| compound | symmetry | method | remark | result |
|---|---|---|---|---|
| Cr (110)/Sb2O3 (100) (valentinite type) interface | - | ML-r²SCAN+rVV10 | this method failed a lab check | work of separation 0.96 J/m² |
| Ir3BeSi2 | P-3m1, trigonal | ML-r²SCAN | - | formation energy -0.56 eV/atom |